These calculated values have been blurred a little, so none is exact

We ran approximate HSE06 on the Ti–B complex (Ti_{Mg}–B_{Mg}) in magnesia (remark: B_Mg–Ti_Mg can rearrange into a lower defect) and found that its donor level (+1/0) above Ev is 5.53 eV.
We ran approximate HSE06 on N on O's site next to interstitial Li in beta-Ga2O3 (C2/m) and found that its donor level (+1/0) above Ev is 1.9 eV.
When F on O's site next to interstitial H in monoclinic ZrO2 (P21/c) is calculated with approximate HSE06, the transition level (+2/0) above Ev is 3.93 eV.
When Cl on C's site next to interstitial H in 4H-SiC (P63mc) is calculated with approximate HSE06, the donor level (+1/0) above Ev is 2.69 eV.
We ran approximate HSE06 on a Si vacancy (V_{Si}) in zinc-blende SiGe (F-43m) (long-range-ordered alloy) and found that its acceptor level (0/−1) above Ev is 0.33 eV.
When the vacancy–Al complex (V_{O}–Al_{Ge}) in α-quartz germanium oxide (P3121) is calculated with approximate HSE06, the donor level (+1/0) above Ev is 3.25 eV.
We ran approximate HSE06 on the N–F complex (N_{i}–F_{O}) in monoclinic hafnium dioxide (remark: F_O–N_i(-2) can rearrange into a lower defect; F_O–N_i can rearrange into a lower defect; at or just beyond a band edge in HSE06) and found that its transition level (−2/−4) above Ev is 5.67 eV.
When Ta on Sn's site next to a vacancy of Sn in rutile SnO2 (P42/mnm) is calculated with approximate HSE06 (remark: Ta_Sn–v_Sn(+2) can rearrange into a lower defect; the host may rearrange around Ta_Sn–v_Sn(+2); a lower state of Ta_Sn–v_Sn(+2) may be missing; Ta_Sn–v_Sn(+1) can rearrange into a lower defect; the host may rearrange around Ta_Sn–v_Sn(+1); Ta_Sn–v_Sn can rearrange into a lower defect), the double donor level (+2/+1) above Ev is 1.39 eV.